Estimated by a model fitted to DFT

Within surrogate HSE06, the In_Hf-V_Hf complex in polar orthorhombic HfO2 is found to have a charge-conserving binding energy for In_Hf(-1) + v_Hf(-2) → In_Hf–v_Hf(-3) of -0.06 eV.
A complex of a F_C substitution and Sn at a Si site in 4H-SiC was studied in ML-estimated HSE06, where its binding energy (positive if they attract) (F_C(-1) + Sn_Si(0) → F_C–Sn_Si(-1)) equals 1.31 eV.